Machine-learning estimates, not calculations

Calculations on I4/mmm Pt2Si(112) on P-3m1 Co2AlSi2(0001) with ML-r2SCAN+rVV10 yield an ideal work of separation (W_sep) of 2.84 J m-2.

Calculations on trigonal Co2AlSi2(0001) grown on rhombohedral KLaTe2(0001) with ML-r2SCAN+rVV10 (remark: this method failed a lab check: work of separation) yield an ideal work of separation (W_sep) of 0.38 J m-2.

With ML-r2SCAN+rVV10, we obtain for cubic iridium(111) grown on rhombohedral MgB9N(0001) (remark: this method failed a lab check: work of separation) an ideal work of separation (W_sep) of 5.21 J m-2.

With ML-r2SCAN+rVV10, we obtain for orthorhombic Pd3S(110) grown on rhombohedral perovskite LaCuO3(10-14) an ideal work of separation (W_sep) of 1.61 J m-2.

Calculations on titanium disilicide (021) [Cmcm] grown on trigonal hafnium ditelluride (0001) with ML-r2SCAN+rVV10 yield an ideal work of separation (W_sep) of 0.41 J m-2.

With ML-r2SCAN+rVV10, we obtain for C2/c LiTa3O8(110) on Pnma Ca2Ge(011) an ideal work of separation (W_sep) of 1.21 J m-2.

Calculations on Fe2P-type palladium silicide (11-21) grown on monoclinic tantalum pentoxide (100) with ML-r2SCAN+rVV10 (remark: this method failed a lab check: work of separation) yield an ideal work of separation (W_sep) of 1.14 J m-2.

With ML-r2SCAN+rVV10, we obtain for cubic thorium mononitride (111) grown on tetragonal Cs2HgO2(110) (remark: this method failed a lab check: work of separation) an ideal work of separation (W_sep) of 3.18 J m-2.

Calculations on tetragonal diplatinum silicide (101) grown on anti-ThCr2Si2-type La2BiO2(101) with ML-r2SCAN+rVV10 yield an ideal work of separation (W_sep) of 1.54 J m-2.

Calculations on Cu(001) on CoSi2(110) (fluorite structure) with ML-r2SCAN+rVV10 (remark: this method has passed no lab check, and failed one on pairs that react) yield a separation work of 3.26 J m-2.

With ML-r2SCAN+rVV10, we obtain for rhombohedral Zr3O(0001) grown on trigonal hafnium disulfide (0001) (remark: this method failed a lab check: work of separation) an ideal work of separation (W_sep) of 2.07 J m-2.

Calculations on monoclinic Nb6C5(021) grown on cubic LaCd(100) with ML-r2SCAN+rVV10 yield an ideal work of separation (W_sep) of 3.07 J m-2.